| crystal | symmetry | functional | result |
|---|---|---|---|
| ZnUO4 | R-3m | ML-HSE | predicted SOC-corrected minimum direct gap 3.47 eV |
| Ni2Sc | Cmcm | ML-r²SCAN | spontaneous magnetization 0.045 T |
| Sc2AsPSe6 | P-1 | ML-r2SCAN+rVV10 shifted to the HSE06 gap | ideal solar cell efficiency η (thickness L = 0.5 μm, direct absorption) 20.3 % |
| ordered Mg0.5Zn0.5S | P-4m2 | ML-HSEsol, of the electrons alone, at long wavelengths | refr. index 2.11 |